LaYSi4Ag2 (P4/mmm) | ML-PBEsol | formation energy: -0.47 eV/atom
Cd2GeSiP4 (I-4), B on Si's site | ML-DD-RSH-CAM (remark: further charges may be stable) | transition level above valence band (0/-1): 0.11 eV